Machine-learning estimates, not calculations

[ML-r²SCAN+rVV10] Pbca HfO2(001) on Fm-3m LiCl(100): work of separation = 0.89 J/m²
[ML-r²SCAN+rVV10] P-6m2 MoC(10-10) on P21/c As2S3(010) (remark: this method failed a lab check: work of separation): work of separation = 1.08 J/m²
[ML-r²SCAN+rVV10] PbFCl-type NdOCl(001) with a tetragonal Ni2B(101) overlayer (remark: this method failed a lab check: work of separation): work of separation = 0.58 J/m²
[ML-r²SCAN+rVV10] rhombohedral CdCN2(01-12) with a cubic SrMg(110) overlayer (remark: this method failed a lab check: work of separation): work of separation = 1.18 J/m²